Within ML-r²SCAN, ZnPd6Bi (Fm-3m) is found to have a formation energy of -0.3 eV/atom.
Within ML-r²SCAN with HSE06 band edges, Ge on In's site in In2O3 (Ia-3) (remark: further charges may be stable) is found to have a transition level above valence band (+1/0) of 2.6 eV.